Throughout this document, values are a machine-learned model's estimates of what the named functional would produce, not calculations or measurements. Some random noise has been added.

For a single Ti interstitial at the Fe3Si/Si(111) interface (remark: an idealized interface), the interface segregation energy expected from ML-estimated r2SCAN is -3.90 eV.
In the ML-estimated r2SCAN description of the Te_Ge substitutional defect at the plane of contact between YPd3 (relaxed from COD 1522384) and Ge(001) (remark: an idealized interface), the dopant segregation energy (best interface site relative to the semiconductor interior, negative if the interface is preferred) is -1.86 eV.
For substitutional Sn at an interface site in the Sr5Ge3/Ge(110) stack (remark: an idealized interface), the interfacial segregation energy expected from ML-estimated r2SCAN is -0.7 eV.
In this work, the bulk-to-interface transfer energy (dopant energy at the best interface site minus that in the semiconductor) for an extra Pt atom between lattice sites in the interfacial region of TaC (rock salt)/Si(001) (remark: an idealized interface) at the ML-estimated r2SCAN level is -2.75 eV.
The ML-estimated r2SCAN number for the interface segregation energy of Al substituting for Si at the boundary between Si(001) and a film of amorphous Sn0.6Zn0.4O1.6 (remark: an idealized interface; a learned potential made the glass) is -0.65 eV.
With the ML-estimated r2SCAN functional, the best-site segregation energy for CuSe2 on Ge(111) with S occupying one Ge site at the interface (remark: an idealized interface) works out to about -1.2 eV.
At the ML-estimated r2SCAN level, the dopant segregation energy (positive if the dopant prefers the semiconductor interior to every interface site) for the S-on-Si substitution sitting between the Zr2Si film and the SiGe(110) surface (remark: an idealized interface) is about -3.28 eV.
This section concerns the Ru interstitial at the plane of contact between ScGe (CrB type) and SiGe(001) (remark: an idealized interface), whose segregation energy per atom (most stable interface position minus a position inside the semiconductor) in ML-estimated r2SCAN is about -1.4 eV.
For the Os (hcp)/Si(110) interface with substitutional Be on the Si site (remark: an idealized interface), ML-estimated r2SCAN gives the interfacial segregation energy (energy at the preferred interface site, taking the semiconductor interior as zero) as -2.4 eV.
What does ML-estimated r2SCAN give for the segregation energy per atom (most stable interface position minus a position inside the semiconductor) of a single Se atom replacing Si placed at the SrSi-on-Si(110) interface (remark: an idealized interface)? -3.0 eV.
For the Pd2As (relaxed from COD 9012381)/Si(001) heterointerface hosting Se at a site normally held by Si (remark: an idealized interface), the ML-estimated r2SCAN energy of segregation (dopant at the optimal interface site minus dopant in the semiconductor) is about -1.7 eV.
Going by ML-estimated r2SCAN, the bulk-to-interface segregation energy for Bi substituting for Si where Rh2Si meets SiGe(001) (remark: an idealized interface) should be -1.2 eV.
ML-estimated r2SCAN | substitutional Se at the plane of contact between Pt and Si(111) (remark: an idealized interface) | interface segregation energy (lowest-energy interface site minus semiconductor bulk site) | -1.9 eV
If ML-estimated r2SCAN is used for an interstitial Co atom at the interface of SiGe(001) with an overlayer of La (fcc) (remark: an idealized interface), the resulting interfacial segregation energy is about -1.82 eV.
Based on ML-estimated r2SCAN, the segregation energy (dopant energy at the best interface site minus that inside the semiconductor) for the O interstitial at the plane of contact between YPb2 and Si(001) (remark: an idealized interface) is estimated at about -1.0 eV.
